Estimated by a model fitted to DFT

sinoite (Si2N2O), aluminum-copper pair (Al(Si)–Cu(Si)) by ML-predicted HSE06 => E_bind for Al(Si)⁺ + Cu(Si)⁰ -> (Al(Si)-Cu(Si))⁺ (energy cost of separating the pair) 0.8 eV
alpha-quartz SiO2 in P3221, Be on Si's site next to N on O's site by ML-predicted HSE06 => E_bind for Be(Si)⁻ + N(O)⁰ -> (Be(Si)-N(O))⁻ (energy cost of separating the pair) 1.72 eV